Machine-learned estimates follow: all values approximate what the named method would give, and none is a calculation or measurement. Some random noise has been added.

Note that the estimated HSE06 binding energy of the complex for neutral pair from neutral constituents (isolated defects minus complex) for a substitutional Bi impurity at the Ce site adjacent to a substitutional Te impurity at the O site in fluorite ceria is 0.4 eV.
Applied to the Ta-Cr pair (Ta_{i}–Cr_{W}) in tungstenite (WS2) (P63/mmc), estimated HSE06 gives the Eb for neutral pair from neutral constituents (energy released on pairing) as 1.5 eV.
This section concerns the phosphorus-scandium pair (P_O–Sc_i) in monoclinic InGaZnO4 (No. 10, chemically ordered alloy), whose binding energy (positive if they attract) (between neutral defects) in estimated HSE06 is about 2.4 eV.
For the binding energy (positive if they attract) (between neutral defects) for a chlorine–manganese defect pair (Cl_O–Mn_Sc) in cubic scandia, the estimated HSE06 value is 1.1 eV.
Q: What is the estimated HSE06 E_b for neutral defects (positive means attraction) for the Au–Ag complex (Au_Si–Ag_i) in sinoite (disilicon dinitride oxide)? A: 4.88 eV.
For the association energy for neutral defects (isolated defects minus complex) of Mo on Sr's site next to interstitial Zr in tetragonal SrTiO3 (I4/mcm), estimated HSE06 yields 4.1 eV.
When an As–Bi defect pair (AsO–BiO) in o-hafnium oxide (Pca2₁, No. 29) is treated with estimated HSE06, the complex binding energy (positive = bound) for neutral defects is 1.1 eV.
When a defect pair in ML WS2 with an added W atom on top of the layer next to an added Cu atom on top of the layer is treated with estimated HSE06, the binding energy (separated minus paired, all defects neutral) is 0.93 eV.
Turning to Li on Cd's site next to interstitial Fe in zinc-blende CdTe (F-43m), the estimated HSE06 pair binding energy (positive if bound) for neutral defects amounts to about 1.98 eV.
In the case of a complex of Sr incorporated on the Sn sublattice and Br incorporated on the O sublattice in cassiterite (stannic oxide), the binding energy (positive if they attract) (between neutral defects) from estimated HSE06 is 3.3 eV.
For a system consisting of interstitial Mn next to interstitial Ta in zinc-blende ZnSe (F-43m), the estimated HSE06 binding energy (positive if they attract) (between neutral defects) is about 2.6 eV.
For the (Mg(In)–Mn(i)) defect complex in CuAu-I ordered In0.5Ga0.5As (P-4m2, ordered mixed crystal), the estimated HSE06 pair binding energy (positive if bound) for neutral defects is 1.7 eV.
Estimated HSE06 predicts the binding energy (positive if they attract) (between neutral defects) for As on Hf's site next to B on Hf's site in HfO2 (Pca21) to be 4.4 eV.
Within the estimated HSE06 approximation, the Eb (positive = bound) for neutral pair from neutral constituents for the sulfur-chlorine pair (S_i–Cl_As) in cubic BAs (F-43m) takes the value 3.8 eV.
With estimated HSE06, the binding energy of the complex (energy released on pairing) for neutral pair from neutral constituents for Sb on Be's site next to interstitial S in wurtzite BeO (P63mc) is 5.35 eV.
